Machine-learning estimates, not calculations

## film of tetragonal CaHI (001) on tetragonal La₂O₂Te (102)
surrogate r2SCAN+rVV10 results
work of separation: 0.3 J m-2

## film of tetragonal NbP (101) on orthorhombic LiC (101)
surrogate r2SCAN+rVV10 results
remark: this method failed a lab check: work of separation
work of separation: 1 J m-2

## film of hexagonal Zr (0001) on hexagonal Pd₂Si (112̄1)
surrogate r2SCAN+rVV10 results
work of separation: 3.8 J m-2

## film of monoclinic NbSe₃ (001) on monoclinic CoGe (100)
surrogate r2SCAN+rVV10 results
work of separation: 1.1 J m-2

## film of cubic YSe (100) on hexagonal LaGa₂ (101̄2)
surrogate r2SCAN+rVV10 results
work of separation: 1.1 J m-2

## film of orthorhombic NiGe (001) on rhombohedral BaSnF₆ (112̄0)
surrogate r2SCAN+rVV10 results
remark: this method failed a lab check: work of separation
work of separation: 0.4 J m-2

## film of half-Heusler LiAlSi (100) on β-ThCl₄ (001)
surrogate r2SCAN+rVV10 results
work of separation: 0.7 J m-2

## film of orthorhombic Cr₃C₂ (001) on orthorhombic PtGe₂ (110)
surrogate r2SCAN+rVV10 results
work of separation: 2.9 J m-2

## film of tetragonal CoSn₂ (110) on tetragonal V₅Si₃ (101)
surrogate r2SCAN+rVV10 results
work of separation: 3.1 J m-2

## Nb-ended aluminium diboride-structured NbB₂ (0001) covered by Hf (0001)
surrogate r2SCAN+rVV10 results
remark: this method has passed no lab check, and failed one on pairs that react
work of separation: 4.7 J m-2

## film of orthorhombic Cs₂Se₃ (010) on tetragonal BaZrN₂ (001)
surrogate r2SCAN+rVV10 results
work of separation: 0.5 J m-2

## film of fcc Th (111) on rhombohedral InSe (0001)
surrogate r2SCAN+rVV10 results
remark: this method failed a lab check: work of separation
work of separation: 1.3 J m-2

## film of matlockite-type PbBrF (001) on hexagonal InGaO₃ (112̄0)
surrogate r2SCAN+rVV10 results
work of separation: 0.5 J m-2

## film of hexagonal LaCu₂ (0001) on tetragonal NbPd₃ (112)
surrogate r2SCAN+rVV10 results
work of separation: 3.2 J m-2

## Pnma LaRhO3(100) on Pm-3m ScF3(110)
surrogate r2SCAN+rVV10 results
work of separation: 2.2 J m-2